Machine-learning estimates, not calculations

Compound & Theory & Remark & Interface separation energy [J m⁻²] \\
\hline
Fm-3m Pt(111) on R-3m MoB2(10-11) & surrogate r2SCAN+rVV10 & - & 4.68 \\
Ti5Al2C3(0001) deposited on Cu2GeTe3(101) & surrogate r2SCAN+rVV10 & - & 2.93 \\
Ga(001) deposited on NiSb(0001) & surrogate r2SCAN+rVV10 & - & 2.77 \\
Fm-3m LaH2(111) on P-3m1 MgAl2C2(0001) & surrogate r2SCAN+rVV10 & this method failed a lab check: work of separation & 0.98 \\
Nb3S4(10-10) deposited on ScGe2(021) & surrogate r2SCAN+rVV10 & - & 1.73 \\
ZrRh3(100) deposited on Ir(100) & surrogate r2SCAN+rVV10 & - & 6.43 \\
TaSi2(0001) deposited on LaGa2(0001) & surrogate r2SCAN+rVV10 & - & 2.76 \\
Li(110) deposited on Ti3Al(0001) & surrogate r2SCAN+rVV10 & - & 1.99 \\
Cr3Si(111) deposited on Ti2N(210) & surrogate r2SCAN+rVV10 & - & 4.81 \\
Y2BiO2(103) deposited on InGaZnO4(11-20) & surrogate r2SCAN+rVV10 & this method failed a lab check: work of separation & 1.64 \\
FeRh(100) deposited on Bi2O2Te(103) & surrogate r2SCAN+rVV10 & this method failed a lab check: work of separation & 2.18 \\
PdAs2(100) deposited on Ba3TiS5(001) & surrogate r2SCAN+rVV10 & this method failed a lab check: work of separation & 1.01 \\
ThNi2(10-10) deposited on Sr3BiN(110) & surrogate r2SCAN+rVV10 & this method failed a lab check: work of separation & 1.79 \\
Ta2N(10-10) deposited on Y3Ge5(011) & surrogate r2SCAN+rVV10 & - & 2.98 \\
Ti5Si3(0001) deposited on PtSe2(0001) & surrogate r2SCAN+rVV10 & - & 2.19 \\
LaS(100) deposited on Nb2C(201) & surrogate r2SCAN+rVV10 & - & 1.89 \\
YGe(001) deposited on Cu3NbSe4(110) & surrogate r2SCAN+rVV10 & this method failed a lab check: work of separation & 1.33 \\
P-62m TaN(11-20) on R-3c GaF3(11-20) & surrogate r2SCAN+rVV10 & this method failed a lab check: work of separation & 1.17 \\
PtGe(001) deposited on Bi2GeTe4(0001) & surrogate r2SCAN+rVV10 & this method failed a lab check: work of separation & 0.55 \\
I41/amd Sn(100) on P63mc MoN(10-10) & surrogate r2SCAN+rVV10 & - & 1.48 \\
A15 W(111) deposited on CoGe(110) & surrogate r2SCAN+rVV10 & - & 5.33 \\
Co2Si(001) deposited on HoHg(100) & surrogate r2SCAN+rVV10 & - & 3.62 \\
P-6m2 WN(0001) on Pm-3m PaIr3(110) & surrogate r2SCAN+rVV10 & - & 5.91 \\
V3Si(100) deposited on KAuO2(001) & surrogate r2SCAN+rVV10 & this method failed a lab check: work of separation & 0.41 \\
ZrGe(001) deposited on cubic La(100) & surrogate r2SCAN+rVV10 & - & 2.31 \\
F-43m ZnTe(110) on Fm-3m Cs2GeF6(111) & surrogate r2SCAN+rVV10 & - & 0.15 \\
MoSe2(0001) deposited on AlN(11-20) & surrogate r2SCAN+rVV10 & - & 0.39 \\
Ni3Ge(100) deposited on BaAg5(11-21) & surrogate r2SCAN+rVV10 & - & 2.77 \\
YB12(111) deposited on BaPd(010) & surrogate r2SCAN+rVV10 & - & 1.9 \\
Fd-3m Bi2Ru2O7(111) on R-3m PdCoO2(0001) & surrogate r2SCAN+rVV10 & - & 3.06 \\
WP2(010) deposited on YB4(110) & surrogate r2SCAN+rVV10 & - & 2.47 \\
NdCd(110) deposited on B6O(0001) & surrogate r2SCAN+rVV10 & this method failed a lab check: work of separation & 2.86 \\